# Output of a DFT surrogate for known or invented materials (not first-principles results)

[ML-HSE06+SOC] interface of InP with Cd0.125Mg0.875Se, (001) orientation, at the in-plane lattice constant of InP: predicted energy gap of Cd0.125Mg0.875Se = 3.1 eV
[ML-r2SCAN+U] GeMo2O6 in Pnnm, #58: magnetic transition temperature from mean-field theory (MFT) = 316 K
[ML-DFT (r2SCAN)] Ru10Mn8Ta2Na2Cs in P-3m1, #164: optical reflectivity R at 650 nm = 53 %
[ML-DFT (r2SCAN)] Ge2MgPt4Si3 in P-4m2, #115: Poisson's ratio σ = 0.39
[ML-DFT (r2SCAN)] AlMgB4 in P6/mmm, #191: elastic anisotropy (universal index) = 4
[ML-DFT (r2SCAN)] Co7Fe6P25S3 in P-62m, #189: first-moment Debye temperature = 604 K
[ML-DFT (r2SCAN)] Rh4Sr3Si4 in Pmmm, #47: optical reflectivity R at 450 nm = 45 %
[ML-DFT (r2SCAN)] La13Mg2 in P-1: ρλ along the most favorable axis = 27 ×10⁻¹⁶ Ω m²
[ML-DFT (r2SCAN)] K2NaErF6 in P-1 (remark: 4f levels left out): predicted volumetric deformation potential of the energy gap = -4.8 eV
[ML-r2SCAN+rVV10 with HSE06 band edges] tetragonal Bi2O2Se(112) contacted by hexagonal Ti2AlC(0001) (remark: this method failed a lab check): φ_Bp = 1.4 eV
[ML-DFT (r2SCAN)] Mg2Si2N3P in C2, #5: linear pressure coefficient of E_g = -5 meV/GPa
[ML-DFT (r2SCAN)] MoP2 in P6/mmm, #191: mean acoustic wave velocity = 5.2 km s⁻¹